Read every value below as a machine-learned estimate of what the stated method would give, not as a calculation or measurement. Some random noise has been added.

Property: pair binding strength (energy by which the neutral pair lies below its separate neutral constituents); system: the first-neighbour pair formed by one Re atom in place of a host Ge atom and Ta occupying one Ge site in germanium; surrogate HSE06 value: about 2.24 eV.
Method: surrogate HSE06; property: binding energy (separated minus paired, all defects neutral); structure: a single Zn atom replacing Si as a nearest neighbour of one Cl atom in an interstitial position in silicon; value: 1.4 eV.
Result for the complex formed when Nb at an interstitial site joins the P4V complex in silicon (remark: all defects neutral), surrogate HSE06 level, binding energy of the added interstitial: 1.72 eV.
At the surrogate HSE06 level, the neutral binding energy (referenced to the two isolated neutral defects, positive if pairing is favoured) for an interstitial O atom and substitutional Y on the Si site in adjacent positions in the SiGe lattice is about 1.4 eV.
According to surrogate HSE06, the overall binding energy for the vacancy-dopant cluster AlSeV in Ge (remark: all defects neutral) equals about 3.4 eV.
System: a vacancy left by a missing Si atom immediately neighbouring one Ni atom in place of a host Si atom in SiGe (F-43m); functional: surrogate HSE06; pair binding energy (neutral charge states, negative if unbound): 0.34 eV.
Q: What is the surrogate HSE06 binding energy for a pair of adjacent defects in SiGe, ordered as zinc blende (the real alloy is random) comprising the O_i defect and H occupying one Ge site (remark: all defects neutral)? A: 2.2 eV.
The surrogate HSE06 functional places the total vacancy-dopant binding energy for a vacancy with one Bi and two Te on neighbouring lattice sites in silicon (remark: all defects neutral) at 7.3 eV.
